Output of a DFT surrogate for real and hypothetical materials (not calculations)

We ran ML-DFT-r2SCAN on amorphous SiO2/HfO2 with an oxide layer of 75% B and 25% Li (remark: a learned potential made the glass; this method failed a lab check; the HfO2 is largely crystalline) and found that its ΔVt is -0.582 V.

When the amorphous SiO2/HfO2 interface modified by an oxide layer of 75 at.% Sr and 25 at.% Al on a cation basis is calculated with ML-DFT-r2SCAN (remark: a learned potential made the glass; this method failed a lab check; the HfO2 is largely crystalline), the ΔVt is -0.889 V.

When the amorphous SiO2/HfO2 interface modified by an oxide layer of 50 at.% Ca and 50 at.% Sn on a cation basis is calculated with ML-DFT-r2SCAN (remark: a learned potential made the glass; this method failed a lab check; the HfO2 is largely crystalline), the ΔVt is -0.467 V.

When SiO2/HfO2 (amorphous, dipole layer: W oxide, cation dose: 10.9×10¹⁴/cm²) is calculated with ML-DFT-r2SCAN (remark: a learned potential made the glass; this method failed a lab check; the HfO2 is largely crystalline), the ΔVt is -0.222 V.

When amorphous SiO2/HfO2 with an oxide layer of 75% Yb and 25% Nb is calculated with ML-DFT-r2SCAN (remark: a learned potential made the glass; this method failed a lab check; the HfO2 is largely crystalline), the ΔVt is -0.135 V.

We ran ML-DFT-r2SCAN on amorphous SiO2/HfO2 with an oxide layer of 50% Ga and 50% Nb (remark: a learned potential made the glass; this method failed a lab check; the HfO2 is largely crystalline) and found that its ΔVt is 0.001 V.

When amorphous SiO2/HfO2 with an oxide layer of 50% Ba and 50% Ho is calculated with ML-DFT-r2SCAN (remark: a learned potential made the glass; this method failed a lab check; the HfO2 is largely crystalline), the ΔVt is -0.921 V.

When the amorphous SiO2/HfO2 interface modified by an oxide layer of 75 at.% Pb and 25 at.% Sr on a cation basis is calculated with ML-DFT-r2SCAN (remark: a learned potential made the glass; this method failed a lab check; the HfO2 is largely crystalline), the ΔVt is -1.012 V.

We ran ML-DFT-r2SCAN on the amorphous SiO2/HfO2 interface modified by an oxide layer of 75 at.% Tc and 25 at.% Ca on a cation basis (remark: a learned potential made the glass; this method failed a lab check; the HfO2 is largely crystalline) and found that its ΔVt is -0.432 V.

When amorphous SiO2/HfO2 with an oxide layer of 75% Ba and 25% La is calculated with ML-DFT-r2SCAN (remark: a learned potential made the glass; this method failed a lab check; the HfO2 is largely crystalline), the ΔVt is -1.213 V.

When the amorphous SiO2/HfO2 interface modified by an oxide layer of 75 at.% U and 25 at.% Tc on a cation basis is calculated with ML-DFT-r2SCAN (remark: a learned potential made the glass; this method failed a lab check; the HfO2 is largely crystalline), the ΔVt is -0.268 V.

We ran ML-DFT-r2SCAN on amorphous SiO2/HfO2 with an oxide layer of 50% La and 50% Lu (remark: a learned potential made the glass; this method failed a lab check; the HfO2 is largely crystalline) and found that its ΔVt is -0.449 V.

When the amorphous SiO2/HfO2 interface modified by an oxide layer of 75 at.% B and 25 at.% Sn on a cation basis is calculated with ML-DFT-r2SCAN (remark: a learned potential made the glass; this method failed a lab check; the HfO2 is largely crystalline), the ΔVt is -0.125 V.

We ran ML-DFT-r2SCAN on the amorphous SiO2/HfO2 interface modified by an oxide layer of 50 at.% Nb and 50 at.% Tb on a cation basis (remark: a learned potential made the glass; this method failed a lab check; the HfO2 is largely crystalline) and found that its ΔVt is -0.189 V.

When the amorphous SiO2/HfO2 interface modified by an oxide layer of 75 at.% Nd and 25 at.% Sr on a cation basis is calculated with ML-DFT-r2SCAN (remark: a learned potential made the glass; this method failed a lab check; the HfO2 is largely crystalline), the ΔVt is -0.774 V.

When the amorphous SiO2/HfO2 interface modified by an oxide layer of 75 at.% Nd and 25 at.% V on a cation basis is calculated with ML-DFT-r2SCAN (remark: a learned potential made the glass; this method failed a lab check; the HfO2 is largely crystalline), the ΔVt is -0.436 V.

We ran ML-DFT-r2SCAN on amorphous SiO2/HfO2 with an oxide layer of 75% Li and 25% Zr (remark: a learned potential made the glass; this method failed a lab check; the HfO2 is largely crystalline) and found that its ΔVt is -0.739 V.

We ran ML-DFT-r2SCAN on (Ge,C)Ox-inserted amorphous SiO2/HfO2 at a cation dose of 3.6×10¹⁴ cm⁻² (50% Ge, 50% C) (remark: a learned potential made the glass; this method failed a lab check; the HfO2 is largely crystalline) and found that its ΔVt is -0.320 V.

We ran ML-DFT-r2SCAN on the amorphous SiO2/HfO2 interface modified by an oxide layer of 75 at.% Ti and 25 at.% Th on a cation basis (remark: a learned potential made the glass; this method failed a lab check; the HfO2 is largely crystalline) and found that its ΔVt is -0.137 V.

When (Ca,Sc)Ox-inserted amorphous SiO2/HfO2 at a cation dose of 3.6×10¹⁴ cm⁻² (50% Ca, 50% Sc) is calculated with ML-DFT-r2SCAN (remark: a learned potential made the glass; this method failed a lab check; the HfO2 is largely crystalline), the ΔVt is -0.524 V.

When the amorphous SiO2/HfO2 interface modified by an oxide layer of 75 at.% Sn and 25 at.% Tl on a cation basis is calculated with ML-DFT-r2SCAN (remark: a learned potential made the glass; this method failed a lab check; the HfO2 is largely crystalline), the ΔVt is -0.335 V.

We ran ML-DFT-r2SCAN on the amorphous SiO2/HfO2 interface modified by an oxide layer of 50 at.% Ag and 50 at.% Lu on a cation basis (remark: a learned potential made the glass; this method failed a lab check; the HfO2 is largely crystalline) and found that its ΔVt is -0.804 V.

When the amorphous SiO2/HfO2 interface modified by an oxide layer of 75 at.% Ac and 25 at.% Dy on a cation basis is calculated with ML-DFT-r2SCAN (remark: a learned potential made the glass; this method failed a lab check; the HfO2 is largely crystalline), the ΔVt is -0.549 V.

We ran ML-DFT-r2SCAN on the amorphous SiO2/HfO2 interface modified by an oxide layer of 75 at.% Pr and 25 at.% Al on a cation basis (remark: a learned potential made the glass; this method failed a lab check; the HfO2 is largely crystalline) and found that its ΔVt is -0.479 V.